formula	theory	remark	energy of formation [eV per atom]
a-Hf15B73H12 (at.%, density 2.236 g/cm³)	ML-r2SCAN+rVV10	a learned potential made the glass	-0.17
a-Si47C31H22 (density 2.707 g/cm³)	ML-r2SCAN+rVV10	a learned potential made the glass	0.12
a-Ba26Sb5Te27Se42 (at.%)	ML-r2SCAN+rVV10	a learned potential made the glass	-0.80
Ir72Zr11P17 amorphous alloy (at.%)	ML-DFT (r2SCAN)	a learned potential made the glass	-0.36